These calculated values have been blurred a little, so none is exact

Formula, Symmetry, System, Method, Remark, Result
bulk 2H-MoS₂, -, "migration of the Co interstitial, charge state +1, unpaired electrons: 2", approximate HSE06 hybrid DFT, -, migration barrier (within the (0 0 1) plane) 0.2 eV
4H-SiC, -, "vacancy-mediated Se diffusion on the Si sublattice, charge state -2", approximate r2SCAN meta-GGA, -, migration barrier (within the (0 0 1) plane) 5.23 eV
ZrSiO4, I41/amd, "Cl migration by the interstitial mechanism, zircon-type, charge +1", approximate r2SCAN meta-GGA, -, migration barrier (along [0 0 1]) 0.31 eV
Cu2O, Pn-3m, "H migration by the interstitial mechanism, cuprite, charge +1", approximate r2SCAN meta-GGA, -, migration barrier (in all three dimensions) 0.14 eV
zinc-blende BAs, -, "migration of the Al interstitial, charge state +1", approximate r2SCAN meta-GGA, "In r2SCAN a form with the displaced host atom further from the guest, or the host further rearranged, lies up to 0.7 eV below the lowest compact form", migration barrier (in all three dimensions) 0.97 eV
GeO2, P3121, "In migration by the interstitial mechanism, α-quartz, charge +1", approximate r2SCAN meta-GGA, "The lowest form's or the saddle's largest moves, in the smaller cell and then in HSE06, add up to over 0.8 Å, so HSE06's value is less sure", migration barrier (along [0 0 1]) 0.37 eV
θ-Al₂O₃, -, "migration of the Hf interstitial, charge state +2", approximate r2SCAN meta-GGA, "r2SCAN's barrier changed by +0.30 eV from the smaller supercell to the larger, so it may not be converged in the cell's size", migration barrier (along [0 1 0]) 2.52 eV
orthorhombic YF₃, -, "migration of the Cu interstitial, charge state +1", approximate r2SCAN meta-GGA, -, migration barrier (along [0 1 0]) 0.22 eV
wurtzite BeO, -, "migration of the Ru interstitial, charge state +1, unpaired electrons: 1", approximate HSE06 hybrid DFT, -, migration barrier (within the (0 0 1) plane) 0.52 eV
monoclinic HfO₂, -, "vacancy-mediated F diffusion on the O sublattice, charge state +1", approximate r2SCAN meta-GGA, -, migration barrier (within the (1 0 0) plane) 2.87 eV
ZnSe, -, "vacancy-mediated Cl diffusion on the Se sublattice, charge state +1", approximate r2SCAN meta-GGA, -, migration barrier (in all three dimensions) 2.72 eV
Ag, Fm-3m, "Nb migration by the vacancy mechanism, fcc, on Ag's site, paired with a vacancy of Ag", approximate r2SCAN meta-GGA, -, migration barrier (in all three dimensions) 0.14 eV
diamond-cubic C, -, "migration of the Br interstitial, charge state -1", approximate r2SCAN meta-GGA, "r2SCAN's barrier changed by +0.36 eV from the smaller supercell to the larger, so it may not be converged in the cell's size", migration barrier (in all three dimensions) 5.31 eV
Al, -, vacancy-mediated In diffusion on the Al sublattice, approximate r2SCAN meta-GGA, -, migration barrier (in all three dimensions) 1.14 eV
Y3Al5O12, Ia-3d, "P migration by the interstitial mechanism, garnet, charge +5", approximate r2SCAN meta-GGA, -, migration barrier (in all three dimensions) 3.86 eV
ZnTe, -, "migration of the Pt interstitial, charge state 0", approximate HSE06 hybrid DFT, -, migration barrier (in all three dimensions) 1 eV
rutile SnO₂, -, "vacancy-mediated Y diffusion on the Sn sublattice, charge state -5", approximate r2SCAN meta-GGA, "r2SCAN's barrier changed by -0.40 eV from the smaller supercell to the larger, so it may not be converged in the cell's size; The guest and the vacancy have formal charges of one sign, so they may repel, and be kept together only by the definition", migration barrier (in all three dimensions) 2.43 eV